1. LiBa2ReN4 in P21/m, no. 11, neodymium substitutional on barium (Nd(Ba)): ML-r2SCAN with HSE06 band edges (remark: further charges may be stable; 4f levels left out) (+/0) defect level above the top of the valence band 2.75 eV
2. ZnF2(100) (P42/mnm) with a Ca3Ti2O7(110) (Cmc21) overlayer, fit 2: ML-r2SCAN+rVV10 (remark: this method failed a lab check) work of separation 1.54 J/m^2
3. amorphous La54B23W23 oxide: ML-r2SCAN with HSE06's shift (remark: a learned potential made the glass; this method failed a lab check) predicted Tauc gap energy E_T 4.55 eV
4. Ca2IrO5 in P-43m: ML-r2SCAN predicted band gap E_g 0.45 eV
5. Rb3WH7 in Fmm2: ML-r2SCAN effective mass of a hole (m*_h) 16.8 mₑ
6. Ni2Se3Ge in P-3m1, (10-13) surface: ML-r2SCAN energy of adsorption of H2O (r²SCAN meta-GGA) -0.38 eV
7. Ge0.875Si0.125/Si0.4375Ge0.5Sn0.0625, (110) orientation, at the in-plane lattice constant of GaAs: ML-HSE06 + spin-orbit coupling (remark: this method failed a lab check) band offset CBM(Si0.4375Ge0.5Sn0.0625) − CBM(Si0.125Ge0.875) -0.08 eV
8. amorphous Si76Pd15Zr9 oxynitride with 11% N: ML-r2SCAN+rVV10 (remark: a learned potential made the glass) density ρ 3.00 g cm⁻³